Q: What does ML-r²SCAN+rVV10 give for amorphous B89Al11 oxynitride with 27% N (remark: a learned potential made the glass)?
A: The density is 2.05 g/cm³.

Task: estimate the ML-HSE06 + SOC result for the InAlN (In fraction 0.125)–MgZnO (Mg fraction 0.25) heterointerface on a (0001) GaN substrate (remark: this method failed a lab check).
Answer: hole barrier from the first layer into the second -0.32 eV

Task: estimate the ML-r2SCAN result for TeS3O9 (space group P21).
Answer: static dielectric constant 10.0

Task: estimate the ML-r²SCAN+rVV10 result for LaZrSbO₆ (space group C2/c).
Answer: estimated band gap 3.99 eV